Machine-learning estimates, not calculations

According to ML-predicted DFT-HSE06, Br on Si's site next to a vacancy of C in 3C-SiC (space group F-43m) has a complex binding energy (> 0 is attractive) for (Br(Si)-v(C))•• from Br(Si)• + v(C)• of 2.24 eV.
According to ML-DFT-HSE06, Mo on Hf's site next to interstitial H in monoclinic HfO2 (space group P21/c) (remark: shallow levels aren't counted) has a charge-state transition level (+/0) referenced to the VBM of 3.89 eV.
According to ML-predicted DFT-HSE06, Na incorporated on the Al sublattice complexed with the C interstitial in θ-aluminum(III) oxide (space group C2/m, #12) has a complex binding energy (> 0 is attractive) for Fermi level at the valence band maximum of 1.43 eV.
At the estimated DFT-HSE06 level, N incorporated on the O sublattice complexed with the Li interstitial in monoclinic zirconium(IV) oxide shows a complex binding energy (> 0 is attractive) for (N(O)-Li(i))•••••• from N(O)••••• + Li(i)• of -0.24 eV.
At the ML-estimated DFT-HSE06 level, Fe incorporated on the Ga sublattice complexed with Si incorporated on the N sublattice in alpha-gallium mononitride shows a complex binding energy (> 0 is attractive) for (Fe(Ga)-Si(N))••• from Fe(Ga)× + Si(N)••• of 1.46 eV.